Learned estimates of DFT results for real and hypothetical materials:

Q: What does ML-r2SCAN+rVV10 give for Zn₆P₃Sb (space group R3̄, #148) (at 300 K)?
A: The median lifetime (heat carriers) is 5.4 ps.

Q: What does ML-DFT (r2SCAN) give for Zn₄MgO₅ (space group P3m1, #156) (at 300 K)?
A: The median lifetime (heat carriers) is 27.5 ps.

Task: estimate the ML-r2SCAN+rVV10 result for CeOI (space group P21/c) (at 300 K).
Answer: median lifetime (heat carriers) 7.6 ps

Q: What does ML-DFT (r2SCAN) give for NiBe₂Zr₃N₆ (space group C2/c, #15) (at 300 K)?
A: The median lifetime (heat carriers) is 8.0 ps.

Q: What does ML-DFT (r2SCAN) give for LaOS (space group Cmce, #64) (at 300 K)?
A: The median lifetime (heat carriers) is 9.9 ps.

Task: estimate the ML-r2SCAN+rVV10 result for CaLaCsTe₃ (space group Cmcm, #63) (at 300 K).
Answer: median lifetime (heat carriers) 8.7 ps

Q: What does ML-r2SCAN+U+rVV10 give for Hf₃RbO₈ (space group P2₁/m, #11) (at 300 K)?
A: The median lifetime (heat carriers) is 6.6 ps.

Task: estimate the ML-DFT (r2SCAN) result for Ce4Cu2SbAsS10 (space group P-1) (at 300 K).
Answer: median lifetime (heat carriers) 13.5 ps

Q: What does ML-DFT (r2SCAN) give for K3RhO4 (space group P-1) (at 300 K)?
A: The median lifetime (heat carriers) is 3.90 ps.

Q: What does ML-r2SCAN+U give for SnMg₂AsO₆ (space group P1, #1) (at 300 K)?
A: The median lifetime (heat carriers) is 10.6 ps.

Task: estimate the ML-DFT (r2SCAN) result for Ti₂PdS₆ (space group P1̄, #2) (at 300 K).
Answer: median lifetime (heat carriers) 10.6 ps

Q: What does ML-DFT (r2SCAN) give for CdSrAsF (space group P4/nmm, #129) (at 300 K)?
A: The median lifetime (heat carriers) is 8.8 ps.

Q: What does ML-DFT (r2SCAN) give for AgRb₂F₆ (space group I4/mmm, #139) (at 300 K)?
A: The median lifetime (heat carriers) is 3.37 ps.

Q: What does ML-DFT (r2SCAN) give for Na3Ca(CO3)2Cl (space group Fd-3) (at 300 K)?
A: The median lifetime (heat carriers) is 3.18 ps.

Q: What does ML-DFT (r2SCAN) give for K2ZrO3 (space group Cmcm) (at 300 K)?
A: The median lifetime (heat carriers) is 0.80 ps.

Task: estimate the ML-DFT (r2SCAN) result for tetragonal zinc diphosphide (at 300 K).
Answer: median lifetime (heat carriers) 109 ps

Task: estimate the ML-r2SCAN+rVV10 result for SrSb₂F₁₂ (space group C2, #5) (at 300 K).
Answer: median lifetime (heat carriers) 2.10 ps

Task: estimate the ML-r2SCAN+rVV10 result for Ag₂SiSe₃ (space group P2₁/c, #14) (at 300 K).
Answer: median lifetime (heat carriers) 6.7 ps

Task: estimate the ML-r2SCAN+rVV10 result for AgMnPaS4 (space group Imma) (at 300 K).
Answer: median lifetime (heat carriers) 17.3 ps

Q: What does ML-DFT (r2SCAN) give for Mg₂Y₂O₅ (space group Pbam, #55) (at 300 K)?
A: The median lifetime (heat carriers) is 4.5 ps.

Q: What does ML-r2SCAN+rVV10 give for RbMnCuS2 (space group Pcca) (at 300 K)?
A: The median lifetime (heat carriers) is 4.4 ps.

Q: What does ML-r2SCAN+rVV10 give for HgCs₆S₄ (space group P6₃mc, #186) (at 300 K)?
A: The median lifetime (heat carriers) is 12.9 ps.

Q: What does ML-r2SCAN+rVV10 give for Cu15TaNb4S20 (space group R3m) (at 300 K)?
A: The median lifetime (heat carriers) is 30.8 ps.

Task: estimate the ML-r2SCAN+rVV10 result for ZrAc₂CaTe₆ (space group P2₁/c, #14) (at 300 K).
Answer: median lifetime (heat carriers) 10.4 ps